Properties predicted by machine learning (not simulated directly)

Within ML-hybrid DFT (HSE06), Cl on the O site in orthorhombic Mg₃SiO [Imma, orthorhombic] (remark: further charges may be stable) is found to have a donor level (+/0) above Ev of 0.66 eV.

hexagonal V₂Si₃Ga [P6₃/mmc, hexagonal] was studied in ML-r2SCAN, from the Fermi surface, where its mean free-carrier plasma frequency ωpl equals 3.13 eV.

monoclinic BaB₄Te₇ [Pc, monoclinic] was studied in ML-r2SCAN+rVV10, where its valence-band hole effective mass equals 0.79 m_0.

Within an ML model of a learned potential, non-crystalline Se₀.₈₁Te₀.₁₁Si₀.₀₈ is found to have a density of 4.10 g/cc.

the interface between Cu(111) and aluminium diboride-structured MgB₂(10−11) was studied in ML-r2SCAN+rVV10 (remark: this method failed a lab check), where its work of separation W_sep equals 2.82 J/m^2.

Within ML-DFT (r2SCAN), cubic Gd₄RhCd [F-43m, cubic] is found to have a shear modulus G of 25.5 GPa.

non-crystalline silicon-carbon-hydrogen (45 at.% Si, 27 at.% C and 28 at.% H, 2.109 g/cc) was studied in ML-DFT (r2SCAN) (remark: a learned potential made the glass), where its total dielectric constant (electronic + ionic) equals 9.0.

Within ML-r2SCAN with HSE06 band edges, YPt2 on diamond(111) (remark: this method failed a lab check) is found to have an n-type Schottky barrier height of 4.12 eV.

Within ML-r2SCAN+rVV10 with HSE06 band edges, the orthorhombic CaSnO₃(001)/tetragonal Ba₂SnO₄(001) heterojunction is found to have a band offset VBM(CaSnO₃) − VBM(Ba₂SnO₄) of -1.01 eV.

cubic Y₄RuS₃ [Pm-3m, cubic] was studied in ML-r2SCAN+rVV10, where its heat of formation equals -1.75 eV per atom.

Within ML-hybrid DFT (HSE06), SrVO2(AsO4) [P2/m] is found to have a predicted VBM–CBM gap of 4.03 eV.

Within ML-r2SCAN+rVV10, orthorhombic Cs₂NbGa₂Cl₄ [I222, orthorhombic] is found to have a conduction-band effective mass of 1.91 m_0.

tetragonal ZnSnSi₄O₁₀ [P4/ncc, tetragonal] was studied in ML-DFT (r2SCAN), where its shear modulus G equals 34.1 GPa.

Within ML-r2SCAN+rVV10, orthorhombic NbFeNiAs [Pnma, orthorhombic] is found to have a heat of formation of -0.33 eV per atom.

non-crystalline Si₀.₄₅La₀.₂₅Al₀.₂₄Ti₀.₀₆O₁.₇₅ was studied in an ML model of a learned potential, where its density equals 3.56 g/cc.

tetragonal Zr₂Zn [I4/mmm, tetragonal] was studied in ML-DFT (r2SCAN), where its ħω_p equals 4.17 eV.